Compound, Method, Remark, Formation energy [eV atom⁻¹]
amorphous Y52Ge36Mg12 oxynitride with 32% N, ML-r2SCAN, a learned potential made the glass, -2.43
amorphous As22Se78, ML-r²SCAN+D3, a learned potential made the glass, 0.04
amorphous 74.2SiO2·25.8La2O3, ML-r2SCAN, a learned potential made the glass, -3.28
amorphous Al47As27La17Y9 oxide, ML-r2SCAN, a learned potential made the glass, -3.00
amorphous Si0.67Ta0.22Al0.11O1.251N0.536, ML-r2SCAN, a learned potential made the glass, -2.27
amorphous Sb17Te70Se13, ML-r²SCAN+D3, a learned potential made the glass, 0.04
amorphous S85Al15 oxynitride with 19% N, ML-r2SCAN, a learned potential made the glass, -1.91
amorphous Ge39Si5Te31Se25, ML-r²SCAN+D3, a learned potential made the glass, -0.04